Estimated by a model fitted to DFT

Compound; Space group; System; Functional; Migration barrier [eV]
Al2O3; C2/m; Ta migration by the vacancy mechanism, θ-phase, on Al's site, paired with a vacancy of Al, charge -3; ML-predicted HSE06; 2.73
monoclinic zirconium(IV) oxide; -; interstitial chromium (Cr_{i}) diffusion, singly positive; ML-predicted r2SCAN; 2.74